# Estimates from a network trained on simulations for materials that may not exist (not first-principles results)

[ML-r²SCAN+rVV10] a-TiO₂-Al₂O₃-MgO-La₂O₃ (24.4 mol% MgO, 23.1 mol% Al₂O₃ and 5.1 mol% La₂O₃, balance TiO₂) (remark: a learned potential made the glass): ρ = 3.79 g/cm3
[ML-DFT (r2SCAN)] PtMo on top of SiO₂ (remark: a learned potential made the glass): unrelaxed W_ad = 0.96 J m-2
[ML-r²SCAN with HSE06's shift] amorphous Nb74Al26 oxide (remark: a learned potential made the glass; this method failed a lab check): estimated Tauc optical gap = 4.26 eV
[ML-r²SCAN, quasi-harmonic to first order] Gd₂HfInN in P4mm, No. 99: r2SCAN-calculated average linear thermal expansivity at T = 300 K = 8.5 ppm/°C
[ML-DFT (r2SCAN)] largely disordered Tl3Hf on amorphous HfO2 with 7 O/nm² between them (remark: a learned potential made the glass; this method failed a lab check): effective work function = 4.32 eV
[ML-DFT (r2SCAN)] BaAlIO₆ in P312, No. 149, (0001) facet: IP = 4.05 eV
[ML-DFT (r2SCAN)] Tb₆FeAl in Pm3̄, No. 200, (201) facet: γ_surf = 1.09 J m-2
[ML-DFT (r2SCAN)] Sr₄CdO₅ in I4, No. 79: low-frequency dielectric constant = 19.8